Machine-learning estimates, not calculations

When the In_Zn-Mg_Zn pair in B4 ZnO is calculated with ML-predicted HSE06, the binding energy in the neutral charge state is -0.01 eV.
We ran ML-predicted HSE06 on W on the Hf site paired with Y in place of one Hf atom in polar orthorhombic HfO2 in Pca21 and found that its binding energy of the -2 complex is -0.06 eV.
We ran ML-HSE06 on lanthanum in place of one germanium atom beside aluminum in place of one germanium atom in quartz-type GeO2 and found that its binding energy (positive if they attract) (Al_Ge(0) + La_Ge(+1) → Al_Ge–La_Ge(+1)) is 1.49 eV.
We ran ML-predicted r2SCAN on F in interstitial configuration in Ta (bcc) and found that its diffusion barrier is 0.79 eV.